* NaSe5 (space group Cmcm, orthorhombic): ML-PBEsol ρ(300 K) 45.8 micro-ohm cm
* Re2Hf (space group P63/mmc, hexagonal): ML-PBEsol ρ(300 K) 64 micro-ohm cm
* Pt3MgLa2P4 (space group P-4m2, tetragonal): ML-r²SCAN ρ(300 K) 45.0 micro-ohm cm
* AlHf16Sb9C12 (space group Pm, monoclinic): ML-r²SCAN ρ(300 K) 24.8 micro-ohm cm
* Re2In4Y9O9 (space group C2/c, monoclinic): ML-PBEsol ρ(300 K) 97 micro-ohm cm
* Al2Ni21B6 (space group Fm-3m, cubic): ML-r²SCAN ρ(300 K) 24.8 micro-ohm cm
* Au3Ni2Y (space group Pca21, orthorhombic): ML-r²SCAN ρ(300 K) 21.1 micro-ohm cm
* titanium monosilicide (space group Pnma, orthorhombic): ML-r²SCAN ρ(300 K) 20.4 micro-ohm cm